Machine-learning estimates, not calculations

When P-3m1 Sc2C(10-10) on Pm-3m HfIr3(100) is calculated with ML-predicted r²SCAN+rVV10, the ideal work of separation (W_sep) is 4.3 J m⁻². When hexagonal WC(10-11) deposited on orthorhombic BiTi8O7(010) is calculated with ML-predicted r²SCAN+rVV10, the ideal work of separation (W_sep) is 3.87 J m⁻². We ran ML-predicted r²SCAN+rVV10 on P42/mnm IrO2(100) on Pnma TiSi(110) and found that its ideal work of separation (W_sep) is 4.44 J m⁻². When bcc Li(100) deposited on tetragonal SnO2(100) is calculated with ML-predicted r²SCAN+rVV10 (remark: this method failed a lab check: work of separation), the ideal work of separation (W_sep) is 2.51 J m⁻². When P63/mmc Ti2AlN(0001) on P63/mmc MoSe2(0001) is calculated with ML-predicted r²SCAN+rVV10 (remark: this method failed a lab check: work of separation), the ideal work of separation (W_sep) is 2.05 J m⁻². When cubic YH2(111) deposited on trigonal ZrS2(0001) is calculated with ML-predicted r²SCAN+rVV10 (remark: this method failed a lab check: work of separation), the ideal work of separation (W_sep) is 1.79 J m⁻². We ran ML-predicted r²SCAN+rVV10 on cubic LaPt2(110) deposited on cubic RhSi(110) and found that its ideal work of separation (W_sep) is 3.15 J m⁻². When rhombohedral CaPtF6(01-12) deposited on trigonal MgAl2C2(0001) is calculated with ML-predicted r²SCAN+rVV10, the ideal work of separation (W_sep) is 2 J m⁻². We ran ML-predicted r²SCAN+rVV10 on MAX-phase Ti2GaN(0001) deposited on tetragonal SnO2(100) (remark: this method failed a lab check: work of separation) and found that its ideal work of separation (W_sep) is 5.22 J m⁻². We ran ML-predicted r²SCAN+rVV10 on fcc Pt(111) deposited on tetragonal Pd4Se(100) and found that its ideal work of separation (W_sep) is 3.4 J m⁻². When tetragonal TaMoN(001) deposited on tetragonal Zr9S2(001) is calculated with ML-predicted r²SCAN+rVV10, the ideal work of separation (W_sep) is 2.96 J m⁻². We ran ML-predicted r²SCAN+rVV10 on P21/m TaSe3(001) on Ia-3 Mg3P2(110) (remark: this method failed a lab check: work of separation) and found that its ideal work of separation (W_sep) is 0.67 J m⁻². When P42/mnm RuO2(110) on Pa-3 PdAs2(100) is calculated with ML-predicted r²SCAN+rVV10, the ideal work of separation (W_sep) is 1.94 J m⁻². We ran ML-predicted r²SCAN+rVV10 on Fm-3m Rb2PtCl6(111) on P4/n SrBr2(100) and found that its ideal work of separation (W_sep) is 0.37 J m⁻². When cubic SiGe(110) deposited on cubic InSb(100) is calculated with ML-predicted r²SCAN+rVV10, the ideal work of separation (W_sep) is 1.23 J m⁻². When cubic ScS(100) deposited on tetragonal ZrO2(100) is calculated with ML-predicted r²SCAN+rVV10 (remark: this method failed a lab check: work of separation), the ideal work of separation (W_sep) is 1.18 J m⁻².